Machine-learning estimates, not calculations

ML-DFT (r2SCAN) run on aluminum nitride, interstitial vanadium diffusion, charge state +3 finished: migration barrier = 2.16 eV
estimated DFT (r2SCAN) run on titanium dioxide (I41/amd, no. 141), Cr_i diffusion, anatase, charge state +2 finished: migration barrier = 1.02 eV
ML-estimated hybrid DFT (HSE06) run on MoS2 (P63/mmc), Ta migration by the interstitial mechanism, bulk 2H, charge +2 finished: migration barrier = 1.56 eV
ML-predicted DFT (r2SCAN) run on silver, lutetium–vacancy pair moving on the silver sublattice finished: migration barrier = 0.77 eV
ML-DFT (r2SCAN) run on HfSiO4 (I41/amd), Nb migration by the interstitial mechanism, zircon-type, charge +2 finished: migration barrier = 0.53 eV
ML-hybrid DFT (HSE06) run on alumina (C2/m, no. 12), bromine–vacancy pair moving on the oxygen sublattice, θ-phase, charge state +3 finished: migration barrier = 2.37 eV
ML-predicted DFT (r2SCAN) run on hafnium oxide (P21/c, no. 14), Ru_i diffusion, monoclinic, charge state +4 finished: migration barrier = 3.19 eV
estimated DFT (r2SCAN) run on cadmium telluride, S_i diffusion, charge state -2 finished: migration barrier = 1.07 eV
ML-hybrid DFT (HSE06) run on ordered In0.5Ga0.5As (P-4m2, no. 115), selenium–vacancy pair moving on the arsenic sublattice, ordered zinc-blende, charge state -2 finished: migration barrier = 2.74 eV
ML-estimated DFT (r2SCAN) run on YAG (Ia-3d, no. 230), Pd_i diffusion, garnet, charge state +2 finished: migration barrier = 0.96 eV
estimated hybrid DFT (HSE06) run on germanium, antimony–vacancy pair moving on the germanium sublattice, charge state -2 finished: migration barrier = 0.96 eV
ML-predicted DFT (r2SCAN) run on zirconia (P21/c, no. 14), As_i diffusion, monoclinic, charge state +3 finished: migration barrier = 3.06 eV